Surrogate-model predictions

Formula & Functional & Ideal work of separation (W$_{sep}$) [J m-2] \\
\hline
Bi$_{2}$OS$_{2}$(001)/lead(II) oxide (100) interface & estimated r2SCAN+rVV10 & 0.3 \\
CoGa(110)/tantalum diantimonide (20$\bar{1}$) interface & estimated r2SCAN+rVV10 & 1.7 \\